Predictions of a model fitted to DFT for real and hypothetical materials.

When B2P2O7F2 (R-3) is calculated with ML-HSE06, the clamped-ion dielectric permittivity ε(∞) is 2.26.
We ran ML-PBEsol on a Tc5Si3(10-11) slab (P63/mcm) and found that its surface energy per unit area is 2.52 J/m^2.
We ran ML-r2SCAN+rVV10 with HSE06 band edges on SnS (100) deposited on ilmenite-type CaSnO3 (10-14), coincidence cell 2 and found that its valence-band edge of SnS above that of CaSnO3 is 3.27 eV.
When R32 Ni3Se2(01-12) on P21/c TaON(11-1) is calculated with ML-r2SCAN+rVV10 with HSE06 band edges (remark: this method failed a lab check), the n-type SBH is 0.68 eV.